These calculated values have been blurred a little, so none is exact.

When the Mg-Sn pair (MgZn–SnZn) in zinc oxide is treated with approximate DFT-HSE06, the binding energy for neutral pair from neutral constituents (positive if bound) is about 0.1 eV.
If you need the activation barrier for 3D migration (upper bound) for Cl interstitial migration in anatase titanium dioxide (q=-1), approximate DFT-r2SCAN gives 0.7 eV.
For the YS/Si(110) contact (remark: this method failed its lab check), approximate r2SCAN with HSE06 band edges gives the p-type SBH as 0.24 eV.
Note that the approximate r2SCAN+rVV10 W$_{ad}$ (unrelaxed) for Mo(110)/1L BiOCl (remark: the sheet didn't stay whole) is 2.1 J/m^2.
Q: What is the approximate HSE06 + spin-orbit coupling VBM of In$_{0.6875}$Ga$_{0.3125}$P relative to In$_{0.0625}$Al$_{0.9375}$As$_{0.875}$Sb$_{0.125}$ for In0.6875Ga0.3125P/In0.0625Al0.9375As0.875Sb0.125 on GaAs0.8125P0.1875(001)? A: -0.18 eV.
Approximate r2SCAN+rVV10 predicts the W$_{ad}$ (unrelaxed) for monolayer PtSe2 on Co(0001) to be about 1.5 J/m^2.
In approximate DFT-HSE06, the binding energy for neutral pair from neutral constituents (positive if bound) associated with the B-N pair ($\mathrm{B_{Al}}$–$\mathrm{N_{i}}$) in aluminum nitride is 1.9 eV.
